Neural-network predictions for known or invented materials (not simulated directly).

formula & method & remark & n-type Schottky barrier [eV] \\
\hline
MoB$_2$ (10$\bar{1}$4) deposited on Nd$_2$O$_2$S (0001) & ML-r2SCAN+rVV10 with HSE06 band edges & this method failed a lab check; 4f levels left out & 1.30 \\